* triclinic Li3Al(BO3)2 in #2: ML-DFT (r2SCAN) hole mass 9.2 mₑ
* monoclinic MgCrGa2F10 in #8, (010) face: ML-r2SCAN+U valence band maximum below the vacuum level 5.70 eV
* NbIr on InAlP2(001): ML-r2SCAN with HSE06 band edges (remark: this method failed a lab check) electron barrier height 0.97 eV
* Ni host with Mo solute at T = 550 K: ML-DFT (r2SCAN) GB segregation free energy -0.28 eV
* Zn0.42W0.28Ge0.2In0.1O1.81 glass: ML-r2SCAN+rVV10 (remark: a learned potential made the glass) Young's modulus 62 GPa
* monolayer MoSSe (Se side down) on WSi2(110): ML-r2SCAN+rVV10 work of separation without relaxation 0.83 J/m^2
* triclinic Sb2OTe2 in #2: ML-r2SCAN+rVV10 Tr(κL)/3 of the isotopically pure material at 300 K (BTE, r2SCAN functional) 1.44 W/m·K
* monoclinic C2H4NaO5P in #14: ML-r2SCAN+rVV10 heat of formation -1.32 eV atom⁻¹
* amorphous As30Ge5In6Se59: ML-r2SCAN with HSE06's shift (remark: a learned potential made the glass; this method failed a lab check) predicted E_Tauc 1.55 eV
* cubic PrMg2 (100)/cubic RbCaF3 (100) Schottky contact: ML-r2SCAN+rVV10 with HSE06 band edges (remark: this method failed a lab check; 4f levels left out) electron barrier height 1.36 eV
* hexagonal yttrium borate in #190: ML-PBE0 high-frequency relative permittivity 2.96
* rhombohedral GeTe (11-20)/orthorhombic AlGaN2 (100) [wurtzite (11-20)] interface, fit 2: ML-r2SCAN+rVV10 with HSE06 band edges valence band discontinuity ΔEv (positive if higher in the film) 2.52 eV
* Ni3F in Pm-3m, (111) surface: ML-BEEF-vdW, on RPBE's structures E_ads(S) from BEEF-vdW -1.67 eV
* monoclinic chromium tritelluride in #14, Fe-on-Te substitution (FeTe): ML-r2SCAN+rVV10 with HSE06 band edges (remark: further charges may be stable) (+1/0) donor level above the valence band 0.25 eV
* Ti0.4Al0.36B0.24O1.7 glass: ML-r2SCAN with HSE06's shift (remark: a learned potential made the glass; this method failed a lab check) predicted E_Tauc 4.21 eV
* cubic AcRhO3 in #221: ML-DFT (r2SCAN) predicted energy band gap 0.06 eV